- monoclinic BaBi<sub>2</sub>O<sub>4</sub> [#12]: ML-HSE06 hybrid DFT high-frequency dielectric constant ε<sub>∞</sub> 4.26
- monoclinic SnCaI<sub>4</sub> [#12]: ML-r²SCAN+rVV10 effective mass of electrons 0.49 m_e
- La3MgAl17Zn3 [Pm-3m]: ML-r2SCAN meta-GGA unscreened plasma frequency 4.34 eV
- monoclinic Ga<sub>3</sub>LaCaS<sub>7</sub> [#4], H<sub>i</sub>, in the growth that favours it most: ML-r²SCAN with HSE06 band edges (remark: further charges may be stable) defect formation enthalpy with the Fermi energy at midgap 1.30 eV